Task: estimate the ML-r2SCAN result for SrScPt2Cu2 in R-3m.
Answer: incompressibility 97 GPa

Task: estimate the ML-r²SCAN+rVV10 with HSE06 band edges result for Fm-3m ZrO2(110) on R-3m Tl2O(0001).
Answer: valence band discontinuity ΔE_v (positive if higher in the film) -1.5 eV

Q: What does ML-r²SCAN with HSE06 band edges give for Hf-site Al in Ca2Hf7O16 in R-3 (remark: further charges may be stable)?
A: The trap level E_t − E_v (0/-) is 1.2 eV.

Q: What does ML-HSE06 give for K-site Mg in K3BAs2 in P42/mnm (remark: further charges may be stable)?
A: The trap level E_t − E_v (0/-) is 1.8 eV.

Q: What does ML-r²SCAN with HSE06 band edges give for Ga on Sr's site in SrGa2Ge2O8 in P21/c (remark: further charges may be stable)?
A: The trap level E_t − E_v (+/0) is 2.9 eV.

Task: estimate the ML-r²SCAN, without spin-orbit coupling, over all directions result for MgMn4InAlO8 in P21/c.
Answer: electron band mass 0.4 mₑ

Q: What does ML-r2SCAN give for Hf4FeBi2 in I4/mcm?
A: The intrinsic resistivity at 300 K is 118 μΩ-cm.

Task: estimate the ML-r2SCAN result for Ca3B4H12O3 in R-3m.
Answer: enthalpy of formation -1.0 eV per atom

Task: estimate the ML model of a dielectric-dependent hybrid+SOC result for LaAlO3/Sr0.5Ca0.5Sn0.25Ti0.75O3 on LaAlO3(001) (remark: this method failed a lab check).
Answer: valence band discontinuity ΔE_v (positive if higher in the first layer) 0.0 eV

Task: estimate the ML-r²SCAN+rVV10 result for two-layer MgSe (remark: this method failed a lab check).
Answer: work of separation 0.26 J/m^2

Q: What does ML-HSE06 give for the (100) face of SnSe (tin selenide) in Pnma (from the bulk band edges)?
A: The ionization energy is 4.7 eV.

Q: What does ML-r²SCAN+rVV10 with HSE06 band edges give for P63/mmc SrCuAs(0001) on C2/m BiS2(10-1)?
A: The valence band discontinuity ΔE_v (positive if higher in the film) is 1.3 eV.

Q: What does ML-r²SCAN with HSE06 band edges give for Al-site Mg in Ga2AlO4 in C2/m (at the defect's most favorable μ limit) (remark: further charges may be stable)?
A: The defect formation energy with E_F halfway between the VBM and CBM is 0.5 eV.

Q: What does ML-r²SCAN+rVV10 with HSE06 band edges give for Pm-3m ScPd3(100) on Fd-3m MgAl2O4(100) (remark: this method failed a lab check)?
A: The Schottky barrier Φ_n is 3.1 eV.

Task: estimate the ML model of a dielectric-dependent hybrid+SOC result for the β-AlIn0.5Ga0.5O3/β-Al1.5Ga0.5O3 heterojunction (substrate: β-Al0.75In0.25GaO3(001)) (remark: this method failed a lab check).
Answer: conduction band discontinuity ΔE_c (positive if higher in the second layer) 1.1 eV

Task: estimate the ML-r²SCAN+U result for Sr5Fe3CoRhO15 in P-6m2.
Answer: enthalpy of formation -2.1 eV per atom

Q: What does ML-r²SCAN+rVV10 with HSE06 band edges give for monolayer h-BN on Sb(0001) (remark: this method failed a lab check)?
A: The Schottky barrier Φ_n is 3.1 eV.

Task: estimate the ML-r2SCAN result for Fe deposited on 6H-SiC (000-1).
Answer: interfacial energy 4.3 J/m^2

Task: estimate the ML-r²SCAN+rVV10 result for C2/m AlWO4(20-1) on F-43m InSb(110) (remark: this method failed a lab check).
Answer: work of separation 0.6 J/m^2

Task: estimate the ML-r2SCAN result for the scandium–antimony anti-site defect pair in ScSb (scandium antimonide) in P63/mmc (charge: 0).
Answer: energy cost of swapping two nearby atoms 6.2 eV

Task: estimate the ML-r²SCAN+rVV10 result for the cubic Mg3NF3 (100)/tetragonal BaMoO4 (001) interface (remark: this method failed a lab check).
Answer: work of separation 1.0 J/m^2

Task: estimate the ML-r2SCAN result for Ba2MgPt2OS6 in P-421m.
Answer: r2SCAN high-frequency relative permittivity 6.4

Q: What does ML-r²SCAN+rVV10 with HSE06 band edges give for an orthorhombic SrHfO3 (001)/tetragonal Ba4As2O (101) junction?
A: The valence band discontinuity ΔE_v (positive if higher in the film) is -3.5 eV.

Q: What does ML-r²SCAN with HSE06's shift give for amorphous Si89S7Ir4 oxide (remark: a learned potential made the glass; this method failed a lab check)?
A: The predicted E_g (Tauc) is 6.3 eV.

Q: What does ML-r2SCAN give for MoRu3P2 in Pmc21?
A: The ω_p is 1.9 eV.

Q: What does ML-r2SCAN give for Pd2Si deposited on InGaP2 (001)?
A: The interfacial energy is 0.9 J/m^2.

Task: estimate the ML-r²SCAN+rVV10 result for Al (111) deposited on O-terminated PdCoO2 (0001) (remark: this method failed a lab check).
Answer: work of separation 3.9 J/m^2

Q: What does ML-r²SCAN+rVV10 with HSE06 band edges give for ML α-In2Se3 (tetrahedral In down)/VSe2 (remark: this method failed a lab check)?
A: The Schottky barrier Φ_n is 1.1 eV.

Task: estimate the ML-r²SCAN with hybrid band edges result for the amorphous Y0.6Hf0.4O1.7/GaN heterojunction (remark: a learned potential made the glass; this method failed a lab check).
Answer: conduction-edge offset (barrier for electrons) 1.6 eV

Q: What does ML-r²SCAN+rVV10 give for amorphous C54Ni46 oxynitride with 14% N (remark: a learned potential made the glass)?
A: The E_form is -1.7 eV per atom.

Q: What does ML-HSE06 give for Tl4SrI6 in Pbam?
A: The ε_∞ is 5.1.

Q: What does ML-r²SCAN+rVV10 give for KZrF5 in P21/c?
A: The incompressibility is 46 GPa.